Estimates, from a fitted model

For each compound: ML-estimated highest phonon frequency [cm⁻¹]; ML-estimated indentation hardness [GPa]
KCdSb | 150 1.21
Sb3H5O10 | 2600 4.24
NaC8 | 1600 13.8
Na2PtF6 (P-3m1) | 610 1.95
Pb1.48Sn1.52O4 | 650 5.00
KPb2I5 | 120 0.396
Al0.8188Ga0.0712B2 | 1000 14.1
CsGdCl4 | 250 0.87